# Predictions of a model fitted to DFT

ML-r²SCAN run on tetragonal TaPt₃Al₂(105) surface in P4/mmm finished: E_ads(F) from r2SCAN = -1.91 eV
ML-r²SCAN+U run on monoclinic Ba₂VOF₆ in Cc, T/K = 300 finished: lattice thermal conductivity κ_pure of isotopically pure material = 1.27 W/m-K
ML-r²SCAN run on monoclinic scandium disilicate (Sc₂Si₂O₇) in C2/m, Si–Sc exchange defect, charge: 0 finished: site-exchange energy for two neighboring atoms = 3.80 eV
ML-r²SCAN run on amorphous Si85C7H8 at 2.334 g/cm³ (remark: a learned potential made the glass) finished: εs = 16.8
ML-r²SCAN run on a-SiO₂/a-HfO₂ (oxide layer: 75% Po + 25% Mg) (remark: a learned potential made the glass; this method failed a lab check; the HfO2 is largely crystalline) finished: ΔVth = -0.782 V
ML-r²SCAN with HSE06 band edges run on tetragonal ordered ZnSe₀.₅S₀.₅ in P4̄m2, substitutional lithium on the zinc site (Li_Zn), at the allowed chemical potentials that minimize its formation energy (remark: further charges may be stable) finished: ΔHf (EF = E_VBM + Eg/2) = -0.09 eV
ML-r²SCAN run on tetragonal AgCuHgGeS₄ in I4̄, neutral sulfur vacancy (V_S), S-rich conditions finished: formation energy E_f = 1.61 eV
ML-r²SCAN+rVV10 with HSE06 band edges run on Ru(0001)/fluorite-structured PbF₂(110) interface finished: electron Schottky barrier = 2.36 eV
ML-r²SCAN with HSE06's shift run on amorphous Zn81Mo19 oxide (remark: a learned potential made the glass; this method failed a lab check) finished: predicted Tauc-plot optical bandgap = 3.26 eV
ML-r²SCAN+U run on Li3Al2O5 in P-1 finished: bulk modulus B0 = 105 GPa
ML-r²SCAN+rVV10 run on rhombohedral RbSmO₂(0001) grown on hexagonal BN(0001) (remark: this method failed a lab check) finished: work of interfacial separation = 0.16 J/m2
ML-r²SCAN+rVV10 run on Y2GeN in Cmcm finished: ωp = 3.00 eV
ML-r²SCAN run on Eu2Ta6InSb3 in Amm2 finished: resistivity ρ at 300 K = 101 μΩ·cm
ML-HSE06 run on monoclinic germanium ditelluride (GeTe₂) in P2₁/c, substitutional arsenic on the tellurium site (As_Te) (remark: further charges may be stable) finished: (+/0) CTL above the VBM = 0.22 eV
ML-HSE06 run on triclinic Li₈K₃₁AuF₄₀ in P1 finished: predicted band gap = 4.03 eV
ML-r²SCAN run on orthorhombic TiRuSi(010) surface in Cmcm finished: surface energy per unit area = 2.21 J/m2
ML-r²SCAN run on hexagonal Nb₆CoP₂ in P6̄2m finished: ωp = 3.01 eV
ML-r²SCAN+rVV10 run on amorphous Si57Ti28Bi15 oxide (remark: a learned potential made the glass) finished: elastic modulus = 63 GPa
ML-RPBE run on monoclinic Rh₇Ge₂(100) surface in P2₁/m finished: N adsorption energy (RPBE) = 0.12 eV
an ML model of the study of adsorption in HSE06 (starting from r²SCAN's structures) run on orthorhombic Zr₁₁VO₂₄(120) surface in Pmm2 finished: Ead of H using HSE06 = -0.46 eV
ML-r²SCAN+rVV10 with HSE06 band edges run on Pt(001) on Ta3N5(110) (pseudobrookite structure) finished: electron Schottky barrier = 0.84 eV
ML-r²SCAN+rVV10 with HSE06 band edges run on cubic InAs(110) on cubic antiperovskite K₃AuO(110), coincidence cell 2 finished: valence band step from K₃AuO to InAs = -0.21 eV
ML-HSE06 run on monoclinic In₃Ir₅S₁₂ in Cc finished: predicted band gap = 1.58 eV
ML-r²SCAN run on tetragonal CaAgTeF in P4/nmm finished: conduction-band effective mass = 0.29 m₀